Machine-learning estimates, not calculations

{"compound": "corundum (Al2O3)", "system": "Si on Al's site next to W on Al's site", "method": "ML-estimated HSE06", "E_B (neutral) [eV]": 1.8}
{"compound": "zinc-blende GaAs", "system": "Ag substituting for Ga directly beside Cd occupying one Ga site", "method": "ML-estimated HSE06", "fixed-charge binding energy for Ag_Ga(-2) + Cd_Ga(-1) → Ag_Ga–Cd_Ga(-3) [eV]": -0.58}
{"compound": "CdTe", "space_group": "F-43m", "system": "interstitial I atoms with charge +3, zinc-blende", "method": "ML-r2SCAN", "energy barrier for diffusion (excluding formation) [eV]": 1.03}
{"compound": "HfO2", "space_group": "Pca21", "system": "interstitial Si atoms, q = -2, polar orthorhombic", "method": "ML-r2SCAN", "activation energy for migration [eV]": 1.05}
{"compound": "rhombohedral perovskite LaAlO3", "system": "complex of substitutional As on the La sublattice and Ga at a La site", "method": "surrogate HSE06", "binding energy for all-neutral constituents [eV]": 0.47}
{"compound": "Ge", "space_group": "Fd-3m", "system": "Mn interstitial, q = 0, diamond-cubic", "method": "ML-predicted HSE06", "migration barrier [eV]": 0.31}
{"compound": "3C-SiC", "space_group": "F-43m", "system": "1NN complex of B on the Si sublattice with the Be-on-Si substitution", "method": "estimated HSE06", "remark": "shallow levels aren't counted", "ε(0/-1) − E_V [eV]": 0.49}
{"compound": "cuprite Cu2O", "system": "Cl_O-W_Cu complex", "method": "ML-HSE06", "remark": "shallow levels aren't counted", "transition level for +2/0 relative to the VBM [eV]": 0.46}
{"compound": "wurtzite BeO", "space_group": "P63mc", "system": "Zr occupying one Be site next to the Hf_Be substitutional defect", "method": "estimated HSE06", "association energy for Hf_Be(+1) + Zr_Be(0) → Hf_Be–Zr_Be(+1) [eV]": 1.81}
{"compound": "silicon", "system": "complex of an interstitial Co atom and substitutional P on the Si site at nearest-neighbour separation", "method": "ML-HSE06", "remark": "shallow levels aren't counted", "ε(+1/0) referenced to the valence band edge [eV]": 0.85}
{"compound": "HfSiO4", "space_group": "I41/amd", "system": "Fe_Hf substitutional defect adjacent to W occupying one Hf site", "method": "surrogate HSE06", "binding energy (positive if they attract) (Fermi level at the valence band's top) [eV]": -1.15}
{"compound": "diamond", "system": "substitutional Au on the C sublattice beside substitutional Al on the C sublattice", "method": "ML-predicted HSE06", "remark": "shallow levels aren't counted", "transition level above valence band (-1/-2) [eV]": 3.3}
{"compound": "zinc-blende ZnS", "system": "Be on Zn's site next to Ni on Zn's site", "method": "surrogate HSE06", "remark": "shallow levels aren't counted", "ε(0/-1) − E_V [eV]": 2.31}
{"compound": "Hf0.5Zr0.5O2 in hafnia's polar orthorhombic form, with Hf and Zr in alternate (001) planes", "system": "As atom at an interstitial site in charge state +3", "method": "ML-r2SCAN", "migration energy [eV]": 1.97}
{"compound": "quartz (SiO2)", "space_group": "P3221", "system": "nearest-neighbor pair of a hydrogen atom at an interstitial site and a vacancy on the silicon site", "method": "surrogate HSE06", "charge-conserving binding energy for v_Si(-2) + H_i(+1) → v_Si–H_i(-1) [eV]": 4.68}
{"compound": "monoclinic ZrO2", "space_group": "P21/c", "system": "Al substituting for Zr next to substitutional Ta on the Zr sublattice", "method": "surrogate HSE06", "remark": "shallow levels aren't counted", "0/-1 level below the conduction band minimum [eV]": 0.39}